ML-r2SCAN+rVV10 with HSE06 band edges gives a film of hexagonal C (0001) on spinel ZnRh2O4 (111) (remark: this method failed a lab check) an n-type SBH of 1.95 eV.
ML-r2SCAN+rVV10 with HSE06 band edges predicts that a film of rutile-type RuO2 (100) on rhombohedral InSe (0001), fit 2 (remark: this method failed a lab check) has an n-type SBH of 0.84 eV.
ML-r2SCAN+rVV10 with HSE06 band edges gives a film of monoclinic Pt3Si (110) on rhombohedral SnSb2Te4 (0001) (remark: this method failed a lab check) an n-type SBH of 0.00 eV.
ML-r2SCAN+rVV10 with HSE06 band edges gives I4/mmm TiAl3(112) on Fm-3m NaBr(100) (remark: this method failed a lab check) an n-type SBH of 1.67 eV.
ML-r2SCAN+rVV10 with HSE06 band edges predicts that a film of trigonal NiTe2 (0001) on hexagonal BN (0001), fit 2 (remark: this method failed a lab check) has an n-type SBH of 3.34 eV.
ML-r2SCAN+rVV10 with HSE06 band edges predicts that a film of orthorhombic ScGe (001) on tetragonal AgInS2 (101) (remark: this method failed a lab check) has an n-type SBH of 0.02 eV.
ML-r2SCAN+rVV10 with HSE06 band edges predicts that a film of orthorhombic Cr3C2 (001) on rhombohedral Ga2O3 (01-12), fit 2 (remark: this method failed a lab check) has an n-type SBH of 0.79 eV.
ML-r2SCAN+rVV10 with HSE06 band edges predicts that a film of β-Ta2N (0001) on tetragonal AlGaAs2 (100) [zincblende (110)] (remark: this method failed a lab check) has an n-type SBH of 0.70 eV.
ML-r2SCAN+rVV10 with HSE06 band edges predicts that a film of hexagonal LaCu2 (10-11) on hexagonal AlN (10-10), fit 3 (remark: this method failed a lab check) has an n-type SBH of 2.71 eV.
ML-r2SCAN+rVV10 with HSE06 band edges gives a film of cubic YB6 (111) on rhombohedral RbLaO2 (10-14), fit 2 (remark: this method failed a lab check) an n-type SBH of 1.59 eV.
ML-r2SCAN+rVV10 with HSE06 band edges gives a film of monoclinic TaSb2 (001) on zircon-type CaCrO4 (110) (remark: this method failed a lab check) an n-type SBH of 0.26 eV.
ML-r2SCAN+rVV10 with HSE06 band edges gives a film of hexagonal Be (0001) on cubic MgSe (100) (remark: this method failed a lab check) an n-type SBH of 1.16 eV.
ML-r2SCAN+rVV10 with HSE06 band edges gives a film of WC-type ZrTe (11-20) on cubic CeO2 (111) (remark: this method failed a lab check) an n-type SBH of 0.64 eV.
ML-r2SCAN+rVV10 with HSE06 band edges predicts that a film of face-centered cubic Au (111) on tetragonal BaSrTi2O6 (110) [perovskite (100)] (remark: this method failed a lab check) has an n-type SBH of 0.52 eV.
ML-r2SCAN+rVV10 with HSE06 band edges predicts that R-3m Ti5Al2C3(0001) on R-3m YOF(0001) (remark: this method failed a lab check) has an n-type SBH of 1.54 eV.
ML-r2SCAN+rVV10 with HSE06 band edges predicts that P63mc Ru7B3(0001) on P42/nmc HfO2(100), fit 4 (remark: this method failed a lab check) has an n-type SBH of 2.70 eV.